Compound & Symmetry & Method & Result \\
\hline
Ga2Hg2TeAs2S & P3221 & ML-r2SCAN+rVV10, quasi-harmonic to first order & average linear CTE at 300 K (r2SCAN) 8 ppm/K \\
La8Y9Cu11Pd4 & P-62m & ML-r2SCAN, quasi-harmonic to first order & average linear CTE at 300 K (r2SCAN) 13 ppm/K \\
Na2LiIO & P-3 & ML-r2SCAN, quasi-harmonic to first order & average linear CTE at 300 K (r2SCAN) 30 ppm/K \\
YBi7Ti16O44 (yttrium bismuth titanium oxide) & P1 & ML-r2SCAN, quasi-harmonic to first order & average linear CTE at 300 K (r2SCAN) 7 ppm/K \\
Sc3Ga & P42/n & ML-r2SCAN, quasi-harmonic to first order & average linear CTE at 300 K (r2SCAN) 11 ppm/K \\
Sr2ScTaO6 (strontium scandium tantalum oxide) & Fm-3m & ML-DFT-r2SCAN & direction-averaged coefficient of linear thermal expansion (CLTE) at 300 K 8 ppm/K \\
CaAgZn3 intermetallic & I4mm & ML-r2SCAN, quasi-harmonic to first order & average linear CTE at 300 K (r2SCAN) 19 ppm/K \\
Al4In7Ge8Bi & Cmmm & ML-r2SCAN, quasi-harmonic to first order & average linear CTE at 300 K (r2SCAN) 11 ppm/K \\
Ba3Y2Cu2TiO10 & C2/m & ML-DFT-r2SCAN & direction-averaged coefficient of linear thermal expansion (CLTE) at 300 K 12 ppm/K \\
Bi2MgTiO6 (bismuth magnesium titanium oxide) & P1 & ML-r2SCAN, quasi-harmonic to first order & average linear CTE at 300 K (r2SCAN) 9 ppm/K \\
SrCaLa2O2F6 & Pmma & ML-r2SCAN, quasi-harmonic to first order & average linear CTE at 300 K (r2SCAN) 17 ppm/K \\
UReO6 (uranium rhenium oxide) & P21 & ML-r2SCAN, quasi-harmonic to first order & average linear CTE at 300 K (r2SCAN) 7 ppm/K \\
CrMnRu4 intermetallic & Amm2 & ML-r2SCAN, quasi-harmonic to first order & average linear CTE at 300 K (r2SCAN) 9 ppm/K \\
Ba3Al6Ga2O7F16 & P1 & ML-r2SCAN, quasi-harmonic to first order & average linear CTE at 300 K (r2SCAN) 13 ppm/K \\
Cr6Ga2C (chromium gallium carbide) & Fm-3m & ML-r2SCAN, quasi-harmonic to first order & average linear CTE at 300 K (r2SCAN) 11 ppm/K \\
Sr3Mg2P4 (strontium magnesium phosphide) & C2/m & ML-DFT-r2SCAN & direction-averaged coefficient of linear thermal expansion (CLTE) at 300 K 14 ppm/K \\
Sc4Ga4C3SeS & P63mc & ML-DFT-r2SCAN & direction-averaged coefficient of linear thermal expansion (CLTE) at 300 K 10 ppm/K \\
In15GaO24 & R-3 & ML-r2SCAN, quasi-harmonic to first order & average linear CTE at 300 K (r2SCAN) 7 ppm/K \\
Er2Cu5Be2Al3 intermetallic & C2/m & ML-r2SCAN, quasi-harmonic to first order & average linear CTE at 300 K (r2SCAN) 12 ppm/K \\
Co5Al4Ge (cobalt aluminum germanide) & P4/mmm & ML-r2SCAN, quasi-harmonic to first order & average linear CTE at 300 K (r2SCAN) 11 ppm/K \\
YAu2Si2 (yttrium gold silicide) & I4/mmm & ML-DFT-r2SCAN & direction-averaged coefficient of linear thermal expansion (CLTE) at 300 K 14 ppm/K \\
Ba5AlSi3B2S16 & P63/mmc & ML-r2SCAN, quasi-harmonic to first order & average linear CTE at 300 K (r2SCAN) 14 ppm/K \\
NaGaSe2 (sodium gallium selenide) & I-42d & ML-DFT-r2SCAN & direction-averaged coefficient of linear thermal expansion (CLTE) at 300 K 14 ppm/K \\
La3InC (lanthanum indium carbide) & Pm-3m & ML-r2SCAN, quasi-harmonic to first order & average linear CTE at 300 K (r2SCAN) 8 ppm/K \\